All results below come from a machine-learned surrogate that estimates what the named method would give; none is a calculation or measurement. Some random noise has been added.

According to estimated r²SCAN+rVV10, the work of separation (relaxed, with the impurity staying on whichever surface gives the lower energy) for NiAl (110) on ZrC (001) (rock salt type) with P impurities at 6.0e14 cm⁻² trapped beneath the film (remark: this method has passed no lab check, and failed one on pairs that react) equals about 1.72 J m⁻².
The estimated HSE06 prediction for the pairing energy (neutral pair from neutral constituents, energy cost of separating the pair) of silicon-site nickel adjacent to an interstitial manganese atom (Ni_Si–Mn_i) in zinc blende SiGe (ordered alloy structure) is 2.2 eV.
For a substitutional Ga impurity at the Si site adjacent to Zn in an interstitial position (Ga_Si–Zn_i) in zincblende Si0.5Ge0.5 (F-43m, ordered alloy structure), the estimated HSE06 E_bind (energy cost of separating the pair) for neutral defects is 1.58 eV.
For a system consisting of an overlayer of Pt (111) on InTaO4 (-111) (wolframite type) with a sheet density of 1.1e15 P atoms per cm² at the buried interface (remark: this method failed a lab check: a work of adhesion's change between two substrates), the estimated r²SCAN+rVV10 film-substrate work of separation (including relaxation, with the impurity remaining on the surface where it is more stable) is about 0.6 J m⁻².
Note on a dopant-vacancy complex of composition PAs3V in diamond-cubic Ge (Fd-3m): total association energy (energy released when the vacancy and all dopants come together, all species neutral) with estimated HSE06 is about 6.4 eV.
